Zr<sub>4</sub>ZnC<sub>3</sub>(0001) (space group P6<sub>3</sub>/mmc, hexagonal) / an ML model of the study of adsorption in HSE06+D4 (starting from r²SCAN+rVV10's structures) / HSE06-D4 adsorption energy of CO: -3.29 eV
orthorhombic aluminum titanate (011) covered by C15 MgCu<sub>2</sub>(111) / ML-r²SCAN+rVV10 with HSE06 band edges (remark: this method failed a lab check) / Schottky barrier height for electrons: 0.51 eV